According to ML-r2SCAN, Zr5AlSb3 in P63/mcm has an imaginary part of the interband dielectric function at 3 eV of 12.7.
At the ML-r2SCAN level, La2Au3Co4Ga in P-4m2 shows a lowest volume plasmon energy Ep of 12.1 eV.